Estimates from a network trained on simulations (not simulated directly):

ML-r2SCAN run on Rh4SmB4 (space group P42/nmc) finished: cohesive energy (E_coh) = 6.23 eV per atom